Estimated by a model fitted to DFT

Task: estimate the surrogate HSE06 result for the Y–S complex (Y_Al–S_O) in rhombohedral LAO [No. 167].
Answer: binding energy (positive if they attract) (S_O(+4) + Y_Al(0) → S_O–Y_Al(+4)) 0.58 eV

Task: estimate the ML-estimated HSE06 result for the P–Hf complex (P_In–Hf_In) in bixbyite indium(III) oxide [No. 206] (remark: shallow levels aren't counted).
Answer: transition level below conduction band (+3/+1) 0.36 eV

Task: estimate the ML-HSE06 result for the S–Nb complex (S_O–Nb_Si) in α-quartz silicon dioxide [No. 154].
Answer: binding energy (positive if they attract) (Fermi level at mid-gap) 0.5 eV

Q: What does ML-HSE06 give for Si on Hf's site next to interstitial Ni in monoclinic HfO2 [P21/c] (remark: shallow levels aren't counted)?
A: The transition level below conduction band (-1/-2) is 0.78 eV.

Task: estimate the estimated HSE06 result for the Cd–As complex (Cd_In–As_P) in InP (indium(III) phosphide).
Answer: binding energy (positive if they attract) (As_P(0) + Cd_In(-1) + h⁺ → As_P–Cd_In(0)) 0.2 eV

Q: What does ML-predicted HSE06 give for the P–Au complex (P_C–Au_C) in 4H-silicon carbide?
A: The binding energy (positive if they attract) (Au_C(-3) + P_C(+1) → Au_C–P_C(-2)) is 1.1 eV.

Task: estimate the surrogate HSE06 result for Cu on Ge's site next to Na on Ge's site in rutile GeO2 [P42/mnm].
Answer: binding energy (positive if they attract) (between neutral defects) 1.62 eV

Task: estimate the estimated HSE06 result for Be on Ga's site next to La on Ga's site in β-Ga2O3 [C2/m] (remark: shallow levels aren't counted).
Answer: transition level above valence band (+1/0) 1.01 eV

Q: What does estimated HSE06 give for the O–Na complex (O_i–Na_i) in Ge (germanium)?
A: The binding energy (positive if they attract) (Na_i(+1) + O_i(0) → Na_i–O_i(+1)) is 0.37 eV.

Q: What does estimated HSE06 give for F on O's site next to W on Zr's site in monoclinic ZrO2 [P21/c] (remark: shallow levels aren't counted)?
A: The transition level above valence band (0/-1) is 5.05 eV.

Q: What does surrogate r2SCAN give for W migration by the interstitial mechanism in AlAs [F-43m] (zinc-blende, charge +1)?
A: The migration barrier is 1.49 eV.

Q: What does estimated HSE06 give for the Sc–Hf complex (Sc_Ga–Hf_In) in InGaZnO4 (IGZO) [No. 10] (long-range-ordered alloy)?
A: The binding energy (positive if they attract) (between neutral defects) is 0.12 eV.

Task: estimate the estimated HSE06 result for the Te–Al complex (Te_P–Al_Ga) in GaP (gallium(III) phosphide).
Answer: binding energy (positive if they attract) (Fermi level at the valence band's top) 0.01 eV

Task: estimate the estimated HSE06 result for the Fe–Mg complex (Fe_i–Mg_Zr) in HfZrO4 (HZO) [No. 7] (long-range-ordered alloy).
Answer: binding energy (positive if they attract) (between neutral defects) 5.45 eV

Q: What does ML-estimated HSE06 give for Co hopping between interstitial positions in orthorhombic yttrium trifluoride (charge state 0)?
A: The migration barrier is 0.65 eV.

Task: estimate the surrogate HSE06 result for the O–O complex (O_i–O_Ge) in zinc-blende SiGe [No. 216] (long-range-ordered alloy) (remark: shallow levels aren't counted).
Answer: transition level above valence band (+2/+1) 0.24 eV

Task: estimate the surrogate HSE06 result for diffusion of the C_O-V_O complex in zircon-type ZrSiO4 (charge state -2).
Answer: migration barrier 3.97 eV

Task: estimate the estimated HSE06 result for the Be–Y complex (Be_i–Y_C) in diamond (carbon) (remark: shallow levels aren't counted).
Answer: transition level below conduction band (+1/0) 3.26 eV

Q: What does estimated HSE06 give for the As–As complex (As_N–As_Al) in AlN (aluminum nitride)?
A: The binding energy (positive if they attract) (Fermi level at the conduction band's bottom) is 1.21 eV.

Q: What does estimated HSE06 give for the vacancy–In complex (V_Si–In_Si) in beta-silicon nitride (remark: shallow levels aren't counted)?
A: The transition level below conduction band (-2/-3) is 3.47 eV.

Q: What does ML-predicted r2SCAN give for diffusion of the Si_Cd-V_Cd complex in CdTe (cadmium telluride) (charge state -2)?
A: The migration barrier is 1.51 eV.

Task: estimate the ML-predicted HSE06 result for the Co–Mn complex (Co_i–Mn_Al) in α-aluminum oxide (remark: shallow levels aren't counted).
Answer: transition level above valence band (-1/-2) 7.62 eV

Task: estimate the surrogate HSE06 result for Zr hopping between interstitial positions in rhombohedral lithium tantalate (charge state +2).
Answer: migration barrier 2.03 eV

Q: What does ML-estimated r2SCAN give for As hopping between interstitial positions in tetragonal stannous oxide (charge state +1)?
A: The migration barrier is 0.92 eV.